{"compound": "Li2BeSiTe4", "space_group": "I-4", "method": "ML-r2SCAN", "mean lattice thermal conductivity with one isotope of each element at 300 K by the Boltzmann equation in r2SCAN [W/(m K)]": 6.5}
{"compound": "yttrium indium oxide Y3InO", "space_group": "I4/mmm", "method": "ML-r2SCAN", "formation energy [eV/atom]": -1.53}
{"compound": "C4H6CrO5", "space_group": "Pna2_1", "method": "ML-r2SCAN+U+rVV10", "hole mass [m_e]": 28.6}
{"compound": "HfSi2(021)/FeSe2(101) contact", "method": "ML-r2SCAN+rVV10 with HSE06 band edges", "remark": "this method failed a lab check", "electron barrier [eV]": 0.98}
{"compound": "tetragonal zirconia", "system": "substitutional Nb on the Zr site (NbZr)", "method": "ML-r2SCAN with HSE06 band edges", "remark": "further charges may be stable", "transition level above valence band (0/-1) [eV]": 4.46}
{"compound": "magnesium beryllium telluride Mg3BeTe4", "space_group": "P-43m", "system": "Mg-on-Te antisite (MgTe)", "method": "ML-r2SCAN+rVV10 with HSE06 band edges", "remark": "further charges may be stable", "transition level above valence band (+1/0) [eV]": 1.81}
{"compound": "ordered Cs0.5Na0.5HgI3", "space_group": "P4", "method": "ML-HSE06", "estimated band gap [eV]": 2.42}
{"compound": "Ba4Ca3MgMo4N12", "space_group": "P6_3/mmc", "method": "ML-r2SCAN", "hole mass [m_e]": 3.01}
{"compound": "RhPb in contact with Si(001)", "method": "ML-r2SCAN with HSE06 band edges", "remark": "this method failed a lab check", "electron barrier [eV]": 0.61}
{"compound": "carbon (C)", "space_group": "P6_3/mmc", "system": "dilute-limit Pd incorporation", "method": "ML-r2SCAN+rVV10", "heat of solution from its element [eV]": 6.15}
{"compound": "LaPt2 in contact with AlAs(001)", "method": "ML-r2SCAN", "interface energy [J/m²]": 0.23}
{"compound": "zinc germanium phosphide (ZnGeP2)", "space_group": "I-42d", "system": "substitutional Li on the Zn site (LiZn)", "method": "ML-DD-RSH-CAM", "remark": "further charges may be stable", "transition level above valence band (0/-1) [eV]": 0.01}
{"compound": "gallium vanadate (GaVO4)", "space_group": "I-4", "method": "ML-r2SCAN+U", "bulk modulus [GPa]": 10.1}
{"compound": "Rb5PuO6", "space_group": "C2/m", "method": "ML-r2SCAN+U", "mean electron effective mass [m_e]": 27.3}
{"compound": "olivine-type calcium orthogermanate", "system": "O vacancy (VO)", "method": "ML-r2SCAN with HSE06 band edges", "remark": "further charges may be stable", "transition level above valence band (+1/0) [eV]": 2.49}
{"compound": "orthorhombic BaTiO3(100) deposited on CuBSe2(110)", "method": "ML-r2SCAN+rVV10", "remark": "this method failed a lab check", "work of separation [J/m²]": 0.46}